Machine-learning estimates, not calculations

tetragonal SrTiO3, Fe_Ti substitutional defect directly beside Zn on the Ti sublattice by estimated HSE06 (remark: shallow levels aren't counted) → -3/-4 level below the conduction band minimum 0.13 eV
wurtzite AlN, extra H atom between lattice sites directly beside Fe substituting for Al by ML-HSE06 (remark: shallow levels aren't counted) → charge transition level (+1/0) below the conduction band minimum 3.62 eV
diamond cubic Si (Fd-3m), complex of Mg replacing a Si atom and a Li atom at an interstitial site by estimated HSE06 (remark: shallow levels aren't counted) → transition level below conduction band (0/-1) 0.88 eV
zircon, ZrSiO4, Ni on Zr's site next to a vacancy of O by ML-predicted HSE06 (remark: shallow levels aren't counted) → distance of the 0/-2 level below the conduction band 2.23 eV
θ-Al2O3, extra F atom between lattice sites as a nearest neighbour of the Na interstitial by ML-predicted HSE06 (remark: shallow levels aren't counted) → +1/0 transition level relative to the CBM (downward) 5.68 eV
wurtzite ZnO, nearest-neighbor pair of a N atom at an interstitial site and substitutional Ti on the Zn sublattice by ML-estimated HSE06 (remark: shallow levels aren't counted) → transition level below conduction band (+2/+1) 2.2 eV
monoclinic HfO2 (P21/c), Ta substituting for Hf directly beside an interstitial Ni atom by ML-predicted HSE06 (remark: shallow levels aren't counted) → +3/+2 thermodynamic level below the CBM 3.67 eV
alpha-quartz SiO2 (P3221), Na on Si's site next to interstitial Li by surrogate HSE06 (remark: shallow levels aren't counted) → transition level below conduction band (+2/+1) 7.44 eV